Machine-learning estimates, not calculations

Q: What does ML-predicted HSE06 give for the Ta_Al–V_Al complex carrying total charge -1 in Al2O3 [C2/m] (θ-phase)?
A: The migration barrier is 2.73 eV.

Q: What does ML-HSE06 give for the nearest-neighbour configuration of Mo substituting for Ga and one S atom in place of a host O atom in beta-Ga2O3 [C2/m]?
A: The binding energy when E_F lies at mid-gap is -0.03 eV.

Q: What does ML-HSE06 give for a chlorine atom at an interstitial site beside substitutional indium on the silicon sublattice in diamond cubic Si?
A: The complex binding energy with E_F at the valence band's top is 0.59 eV.

Task: estimate the surrogate HSE06 result for the Ag_Zr-Ta_Zr pair in monoclinic ZrO2.
Answer: binding energy (positive if they attract) (Ag_Zr(+1) + Ta_Zr(+1) → Ag_Zr–Ta_Zr(+2)) -0.02 eV

Task: estimate the ML-estimated HSE06 result for a nearest-neighbor pair of a Li_i interstitial and Na in place of one Si atom in orthorhombic Si2N2O.
Answer: charge-conserving binding energy for Na_Si(0) + Li_i(+1) → Na_Si–Li_i(+1) 1.09 eV

Task: estimate the estimated HSE06 result for the Li_i-Ni_i complex in polar orthorhombic HfO2 [Pca21] (remark: shallow levels aren't counted).
Answer: E(+1/0) − E_VBM 5.09 eV

Task: estimate the surrogate HSE06 result for I occupying one N site in the first coordination shell of Ti on the Ga sublattice in wurtzite GaN.
Answer: binding energy with pair and constituents neutral 0.73 eV

Q: What does surrogate HSE06 give for one Be atom in place of a host Si atom immediately neighbouring S on the C sublattice in 3C-SiC [F-43m]?
A: The binding energy when E_F lies at mid-gap is 3.03 eV.